Machine-learning estimates, not calculations

fluorite CaF2, defect pair of an interstitial vanadium atom and P at the Ca position / ML-hybrid DFT (HSE06) (remark: shallow levels aren't counted) / transition level above valence band (-1/-2): 7.58 eV